| formula | space group | case | functional | E_surf [J/m2] |
|---|---|---|---|---|
| Mg3As4O9 | R3 | (3-2-12) surface | ML-DFT (r2SCAN) | 0.6 |